# A fitted model's guesses for known or invented materials (not first-principles results)

Si11H16BrNO3 (P-1); ML-r2SCAN+rVV10; hole mass: 5.8 mₑ
monoclinic ThTi3Zr4TeS23 (Pm), carriers: holes; ML-HSE06 with spin-orbit coupling where it matters, averaged at 300 K, over all directions; direction-averaged hole mass from HSE06: 0.83 mₑ
monoclinic CsRb2ScP2 (C2/c); ML-r2SCAN+rVV10; hole mass: 1.47 mₑ
monoclinic BiBPb4Br2O6 (P21/m); ML-r²SCAN; hole mass: 1.98 mₑ
triclinic In10H19NO6 (P1); ML-r2SCAN+rVV10; hole mass: 1.43 mₑ
monoclinic Ag2HgSnSeS3 (Cm); ML-r2SCAN+rVV10; hole mass: 0.77 mₑ
CaMgB2O5 (P21/c); ML-r²SCAN; hole mass: 7.5 mₑ
tetragonal ordered Rb2Te0.5Se0.5 (P4/mmm); ML-r2SCAN+rVV10; hole mass: 6.5 mₑ
rhombohedral Rb2Ra3TiB2O12 (R-3m); ML-r²SCAN; hole mass: 5.3 mₑ
Zr2ScGe2HO10 (P1); ML-r²SCAN; hole mass: 5.0 mₑ
monoclinic ThScSe4 (C2/m); ML-r2SCAN+rVV10; hole mass: 0.68 mₑ
triclinic Cs2BaAg2P4O13 (P-1); ML-r²SCAN; hole mass: 14.1 mₑ
orthorhombic Lu2MgO4 (Cmcm); ML-r2SCAN+U; hole mass: 2.18 mₑ
CsUO3F (P21/m); ML-r²SCAN; hole mass: 6.5 mₑ
monoclinic Mn3O4F2 (P21/c); ML-r2SCAN+U; hole mass: 3.9 mₑ
monoclinic KBeI3 (C2/m); ML-r2SCAN+rVV10; hole mass: 1.80 mₑ